Output of a DFT surrogate for known or invented materials (not simulated directly):

With ML-r²SCAN, we obtain for Cu with Sc in solid solution (650 K) a free energy of segregation to grain boundaries of -0.8 eV.
Calculations on Rh in Ti at 800 K with ML-r²SCAN yield a free energy of segregation to grain boundaries of -0.5 eV.
Calculations on Pd with Bi in solid solution (600 K) with ML-r²SCAN yield a free energy of segregation to grain boundaries of -0.4 eV.
Calculations on Ag with Cl in solid solution (600 K) with ML-r²SCAN yield a free energy of segregation to grain boundaries of -0.5 eV.
Calculations on Au with Fe in solid solution (700 K) with ML-r²SCAN yield a free energy of segregation to grain boundaries of -0.1 eV.
Calculations on Pd with F in solid solution (750 K) with ML-r²SCAN yield a free energy of segregation to grain boundaries of -0.7 eV.
With ML-r²SCAN, we obtain for Ni with Mn in solid solution (500 K) a free energy of segregation to grain boundaries of -0.2 eV.
Calculations on Sb in Cu at 750 K with ML-r²SCAN yield a free energy of segregation to grain boundaries of -0.7 eV.
Calculations on Al with Mo in solid solution (450 K) with ML-r²SCAN yield a free energy of segregation to grain boundaries of -0.4 eV.
With ML-r²SCAN, we obtain for Mo with Br in solid solution (900 K) a free energy of segregation to grain boundaries of -1.7 eV.
With ML-r²SCAN, we obtain for Ni with Br in solid solution (450 K) a free energy of segregation to grain boundaries of -1.3 eV.
With ML-r²SCAN, we obtain for Pd with F in solid solution (650 K) a free energy of segregation to grain boundaries of -0.7 eV.
Calculations on Pt with In in solid solution (400 K) with ML-r²SCAN yield a free energy of segregation to grain boundaries of -0.2 eV.
Calculations on Tl in Co at 550 K with ML-r²SCAN yield a free energy of segregation to grain boundaries of -0.9 eV.
With ML-r²SCAN, we obtain for W with K in solid solution (400 K) a free energy of segregation to grain boundaries of -2.7 eV.
With ML-r²SCAN, we obtain for Ni with Ta in solid solution (800 K) a free energy of segregation to grain boundaries of -0.5 eV.
With ML-r²SCAN, we obtain for Be in Mo at 700 K a free energy of segregation to grain boundaries of -1.3 eV.
With ML-r²SCAN, we obtain for Se in Rh at 700 K a free energy of segregation to grain boundaries of -1.1 eV.
With ML-r²SCAN, we obtain for Pt with In in solid solution (650 K) a free energy of segregation to grain boundaries of -0.2 eV.
Calculations on Cu with S in solid solution (400 K) with ML-r²SCAN yield a free energy of segregation to grain boundaries of -1.0 eV.
Calculations on Mo with Sb in solid solution (600 K) with ML-r²SCAN yield a free energy of segregation to grain boundaries of -1.1 eV.
With ML-r²SCAN, we obtain for Pb in Pd at 400 K a free energy of segregation to grain boundaries of -0.4 eV.
Calculations on Rh with Ga in solid solution (500 K) with ML-r²SCAN yield a free energy of segregation to grain boundaries of -0.3 eV.
With ML-r²SCAN, we obtain for Ta with Ca in solid solution (600 K) a free energy of segregation to grain boundaries of -1.2 eV.